Q: What does an ML model of a dielectric-dependent hybrid + SOC give for the PbHfO<sub>3</sub>–SrZr<sub>x</sub>Hf<sub>1−x</sub>O<sub>3</sub> (x = 0.25) heterointerface on BaSnO<sub>3</sub>(001) (remark: this method failed a lab check)?
A: The electron barrier from PbHfO<sub>3</sub> into SrZr<sub>0.25</sub>Hf<sub>0.75</sub>O<sub>3</sub> is 1.6 eV.